Estimates from a network trained on simulations for possibly hypothetical materials

[ML-r²SCAN with HSE06 band edges] LaPd5/ZnSe(110) (remark: this method failed a lab check): n-type SBH = 0.92 eV
[ML-r2SCAN] AuSc2Ge (P2_1/m): formation energy per atom = -0.86 eV atom⁻¹
[ML-r²SCAN+rVV10] orthorhombic BaZnF4(010)/monoclinic V2O5(001) junction (remark: this method failed a lab check): work of separation W_sep = 0.22 J m⁻²
[ML-r²SCAN+rVV10 with HSE06 band edges] chalcopyrite MgGeAs2(110)/tetragonal Ba2SnO4(001) heterostructure, lattice match 2: ΔE_v (MgGeAs2 relative to Ba2SnO4) = 2.08 eV
[ML-r2SCAN] CoHfC(10-10) surface (P-62m): work function = 3.68 eV
[ML-r²SCAN+rVV10] In2K2Se3 (C2/m): average electron effective mass = 0.257 m_0
[ML-r²SCAN+rVV10] I4/mmm Pr2O2Te(103) on Pm-3m SrTiO3(100) (remark: this method failed a lab check): work of separation W_sep = 1.68 J m⁻²
[ML-r2SCAN] PdAg3F7 (Cm): estimated energy gap = 0.58 eV
[ML-r²SCAN+D3] a-AlAsS (atomic ratio Al:As:S = 7:7:86) (remark: a learned potential made the glass): form. energy = -0.11 eV atom⁻¹
[ML-r2SCAN] a-Al2O3–CuRu interface (remark: a learned potential made the glass; this method failed a lab check): effective work function (EWF) = 4.19 eV
[ML-HSE06] HgBa2O5 (P-3m1): estimated energy gap = 2.12 eV
[ML-r²SCAN with hybrid band edges] a-Sr0.8Al0.2O1.1 on top of Si (remark: a learned potential made the glass; this method failed a lab check): ΔE_c (Sr0.8Al0.2O1.1 minus Si) = 1.22 eV